Estimates, from a fitted model

ML-estimated electron affinity EA [eV]
BaNa$_{3}$GeBiSe$_{6}$: 3.1
RbSeBS$_{4}$ [P2$_{1}$/c]: 2.5
GeO: 3.7
Ir$_{0.5695}$Rh$_{0.1005}$Se$_{2}$: 4.6
Cu$_{0.8}$Hg$_{2.2}$InSe$_{4}$: 4.7
Al$_{7}$Ga$_{3}$AsP$_{9}$: 4.1
BiI$_{3}$F$_{12}$: 4.8